README: all listed values are machine-learned estimates of what the stated method would give and should not be cited as calculations or measurements. Some random noise has been added.

Note that the surrogate HSE06 neutral-pair binding energy (positive when the pair is more stable than its separate neutral parts) for a single O interstitial adjacent to the Pt_i defect in wurtzite ZnO is 2.44 eV.
According to surrogate r2SCAN+rVV10, the work of separation (relaxed, with the impurity staying on whichever surface gives the lower energy) for Os(0001) in contact with B-type pentoxide-type Nb2O5(110) across an interface containing N at a coverage of 0.42 ML (remark: this method failed a lab check: a work of adhesion's change between two substrates) equals 0.96 J/m2.
[surrogate r2SCAN+rVV10] The interfacial work of separation (both surfaces relaxed, impurity retained by the one that binds it more strongly) for an interface holding a sheet density of 9.8e14 N atoms per cm² between Sn(100) and fluorite-type CoSi2(111) (remark: this method has passed no lab check, and failed one on pairs that react) is 1.6 J/m².
Surrogate HSE06 pair binding energy for a single N atom replacing S as a nearest neighbour of one Al atom in an interstitial position in MoS2 (P63/mmc) (remark: all defects neutral): 2.28 eV.
Checked the surrogate HSE06 association energy (energy released on pairing, with all species neutral) for a defect pair in bulk 2H-WS2 with the Na interstitial next to Al at an interstitial site and got about 1.05 eV.
The surrogate r2SCAN value of the dopant segregation energy (best interface site relative to the semiconductor interior, negative if the interface is preferred) for an interface between Pb (fcc) and Si(111) containing one Ga atom in place of a host Si atom (remark: an idealized interface) is about -0.8 eV.
Surrogate r2SCAN+rVV10 puts the relaxed film-substrate work of separation for Pt(111)/antifluorite-type Li2O(111) with Cr at 9.5 atoms per nm² between film and substrate (remark: this method failed a lab check: a work of adhesion's change between two substrates) at 1.76 J/m².
Our surrogate r2SCAN estimate of the work of separation after relaxation for the interface between Pb(111) and rock salt-type NaCl(110) containing 6.4 atoms of N per square nanometre (remark: not checked against measurements) is 0.0 J/m2.
For the nearest-neighbour configuration of the Ge_Zr substitutional defect and C at a site normally held by Zr in ZrO2 (P21/c), the defect binding energy (pair and separate parts all uncharged, positive means bound) at the surrogate HSE06 level of theory is 0.3 eV.
If you need the dopant segregation energy for the Bi-on-Si substitution at an interface site in the TiSi (FeB type)/SiGe(001) stack (remark: an idealized interface), surrogate r2SCAN gives -1.8 eV.
Density functional theory with surrogate HSE06 puts the binding energy (separated minus paired, all defects neutral) for Cd at a site normally held by Ga next to Bi at a site normally held by As in In0.5Ga0.5As, with In and Ga in alternate (001) planes (the real alloy is mostly random) at 0.37 eV.
For the binding energy of the added interstitial for a monovacancy with one Bi substituted in its first shell in germanium with the Cr_i defect attached (remark: all defects neutral), the surrogate HSE06 value is about 2.3 eV.
